README: all listed values are machine-learned estimates of what the stated method would give and should not be cited as calculations or measurements. Some random noise has been added.

Here the minimum segregation energy (interface minus semiconductor interior, at the most favourable site) for substitutional B at an interface site in the CaGe/Si(110) stack (remark: an idealized interface) is given by estimated r2SCAN as about -0.55 eV.
According to estimated r2SCAN, the bulk-to-interface segregation energy for interstitial Ag at the Tl (hcp)/Si(001) interface (remark: an idealized interface) equals -2.3 eV.
Question: For Mg on the Si sublattice at the boundary between Si(110) and a film of WGe2 (MoSi2 type) (remark: an idealized interface), what is the segregation energy (dopant energy at the best interface site minus that inside the semiconductor) in estimated r2SCAN? Answer: -2.6 eV.
Evaluating the interfacial segregation energy (energy at the preferred interface site, taking the semiconductor interior as zero) for the Cu_i defect placed at the Er5Si3-on-Ge(111) interface (remark: an idealized interface) with estimated r2SCAN gives about -2.26 eV.
Applied to the N-on-Si substitution at the boundary between Si(111) and a film of NbPt2 (remark: an idealized interface), estimated r2SCAN gives the best-site segregation energy as -2.47 eV.
The value we adopt for the estimated r2SCAN segregation energy (dopant energy at the best interface site minus that inside the semiconductor) of the Sb_Si substitutional defect in the interfacial region of Er3Si5 (AlB2 type with ordered vacancies)/Si(110) (remark: an idealized interface) is -1.4 eV.
Estimated r2SCAN interfacial dopant segregation energy for Sb on the Si sublattice at the buried interface of a-Ta0.6Si0.4O2.3-covered Si(001) (remark: an idealized interface; a learned potential made the glass): -0.7 eV.
For a system consisting of Bi on a host lattice site at the a-Ta0.6Si0.4O2.3/Si(001) interface (remark: an idealized interface; a learned potential made the glass), the estimated r2SCAN bulk-to-interface segregation energy is -0.2 eV.
Based on estimated r2SCAN, the dopant segregation energy (best interface site relative to the semiconductor interior, negative if the interface is preferred) for F at an interstitial site at the Ta/Si(110) interface (remark: an idealized interface) is estimated at -1.2 eV.
Using estimated r2SCAN, we find that the segregation energy per dopant atom for one W atom in an interstitial position located at the SiGe(110)/NbSi2 (CrSi2 type) boundary (remark: an idealized interface) is -3.64 eV.
Note that the estimated r2SCAN best-site segregation energy for the Pb (fcc)/Si(110) heterointerface hosting a substitutional Te atom (remark: an idealized interface) is about -2.8 eV.
Estimated r2SCAN puts the segregation energy (energy change on moving the dopant from inside the semiconductor to its most stable interface site) for S occupying one Ge site at the buried interface of Gd3Si5-covered Ge(111) (remark: an idealized interface) at -3.3 eV.
The estimated r2SCAN functional places the segregation energy per atom (most stable interface position minus a position inside the semiconductor) for ZrSi2 (C49) on Ge(001) with vanadium at an interstitial site at the interface (remark: an idealized interface) at -2.6 eV.
The estimated r2SCAN data give the dopant segregation energy (positive if the dopant prefers the semiconductor interior to every interface site) for the LaPb3/Ge(001) heterointerface hosting an interstitial Cl atom (remark: an idealized interface) as -4.3 eV.
The estimated r2SCAN data give the interfacial dopant segregation energy for Al occupying one Si site at the Si(110) face beneath a layer of HfN (remark: an idealized interface) as about -1.3 eV.
Density functional theory with estimated r2SCAN puts the segregation energy per atom (most stable interface position minus a position inside the semiconductor) for the Sc3Si5/Si(001) interface with the Fe interstitial (remark: an idealized interface) at about -2.30 eV.
In the estimated r2SCAN description of ErSb on SiGe(110) with As on the Si sublattice at the interface (remark: an idealized interface), the interface segregation energy (lowest-energy interface site minus semiconductor bulk site) is -1.8 eV.
In this work, the dopant segregation energy (best interface site relative to the semiconductor interior, negative if the interface is preferred) for an extra Ta atom between lattice sites placed at the AuCu3 (relaxed from COD 9013496)-on-Si(001) interface (remark: an idealized interface) at the estimated r2SCAN level is -1.65 eV.
